# Properties predicted by machine learning for materials that may not exist (not first-principles results)

FeP2 (P21/c), (001) surface; ML-r²SCAN; average surface stress (f_xx + f_yy)/2 (positive in tension): 0.19 N/m
C4H12BKO12Sr (P1); ML-r²SCAN + spin-orbit coupling; conduction-band spin splitting: 0.0 meV
V2FeIr (P-4m2); ML-r²SCAN; imaginary part of the dielectric constant due to interband transitions at 3 eV: 23.9
LiPd2Cu5 (Pbam); ML-r²SCAN; estimated E_g (with SOC): 0.00 eV
monoclinic Ni3 Zn7 (C2/m); ML-r²SCAN; cohesive energy E_c: 2.60 eV atom⁻¹
Mn3PdS8 (R-3m); ML-r²SCAN+rVV10; volume scaling exponent of the magnetic moment: 0.21
monoclinic Ba1 O5 Si2 (C2/c); ML-r²SCAN; Θ_D from the first moment of the phonon DOS: 901 K
triclinic Ba1 P10 Sn7 (P1); ML-r²SCAN; largest thickness-shear coupling k²: 2.0 %
CdTe(111)B/GaP(110); ML-r²SCAN+rVV10 with HSE06 band edges; CBO (CdTe relative to GaP): -0.84 eV
tetragonal Bi4 Pd1 Pt1 (P4/mmm); ML-r²SCAN+rVV10; modulus of elasticity: 64 GPa
orthorhombic F7 K1 Lu2 (Cmmm); ML-r²SCAN shifted to the HSE06 gap; double refraction for 589 nm light: 0.0096
tetragonal Ni4 O12 Se3 Te3 (I-4); ML-r²SCAN+rVV10; splitting between the top valence band and the next same-spin band: 0.030 eV